All results below come from a machine-learned surrogate that estimates what the named method would give; none is a calculation or measurement. Some random noise has been added.

Evaluating the interstitial detachment energy (cost of moving the added interstitial far from the cluster, all species neutral) for diamond-cubic Ge (Fd-3m) containing an extra Al atom between lattice sites attached to a dopant-vacancy complex of composition Te3V with estimated HSE gives 1.9 eV.
Q: What is the estimated HSE interstitial trapping energy for interstitial Cu attached to a dopant-vacancy complex of composition NV in Ge (remark: all defects neutral)? A: 3.2 eV.
Here the binding energy (positive if they attract) (between neutral defects) for Cd_Si-Ag_Si in diamond cubic Si (Fd-3m, no. 227) is given by estimated HSE as 1.0 eV.
The interstitial trapping energy (energy before capture minus energy after, neutral charge states throughout) obtained with estimated HSE for the O interstitial held at a complex of one vacancy and two As on adjoining lattice sites in Ge is 1.7 eV.
The entry for N on Ge's site next to Sb on Si's site in zinc-blende SiGe (F-43m, an ordered alloy) records the estimated HSE pairing energy for neutral pair from neutral constituents (energy cost of separating the pair) as 1.8 eV.
Method: estimated HSE; property: binding energy (positive if they attract) (between neutral defects); structure: B on Si's site next to Cu on Si's site in zinc-blende SiGe (F-43m, an ordered alloy); value: about 0.13 eV.
The estimated HSE functional places the interstitial trapping energy (energy before capture minus energy after, neutral charge states throughout) for the defect in silicon made by adding the Ag_i defect to the Se3V cluster at 2.7 eV.
Property: interstitial detachment energy (cost of moving the added interstitial far from the cluster, all species neutral); system: a dopant-vacancy complex of composition Bi2V in diamond-cubic Ge (Fd-3m) after capturing one W atom in an interstitial position; estimated HSE value: 1.9 eV.
For a pair made of a substitutional Ge dopant and Ta in an interstitial position (Ge_Si–Ta_i) in Si (silicon), the binding energy of the complex (neutral pair from neutral constituents, isolated defects minus complex) at the estimated HSE level of theory is about 0.27 eV.
Here the E$_{bind}$ (neutral pair from neutral constituents, energy cost of separating the pair) for a pair made of a substitutional iron dopant and a substitutional fluorine dopant (FeGe–FGe) in Ge is given by estimated HSE as about 1.7 eV.
We consider Ge-site Fe next to Si-site C in zinc-blende Si0.5Ge0.5 (atomically ordered alloy), for which the estimated HSE E_bind (positive means attraction) for neutral pair from neutral constituents is 0.02 eV.
Entry for the C-Ta pair (Cᵢ–Ta_Ge) in α-Ge: estimated HSE binding energy (positive if they attract) (between neutral defects) = about 2.55 eV.
Modelling Y on Ge's site next to interstitial Nb in diamond-cubic Ge (Fd-3m) with estimated HSE, one finds that the pair binding energy for neutral pair from neutral constituents (positive if bound) is about 2.1 eV.
Density functional theory with estimated HSE puts the binding energy (positive if they attract) (between neutral defects) for a cobalt substitutional on germanium complexed with a sodium substitutional on silicon (Co_Ge–Na_Si) in zinc-blende Si0.5Ge0.5 (F-43m, modeled as an ordered alloy) at 1.7 eV.
[estimated HSE] The E_bind (energy released on pairing) for neutral defects for the O-Co pair (Oᵢ–Coᵢ) in Si is 0.9 eV.
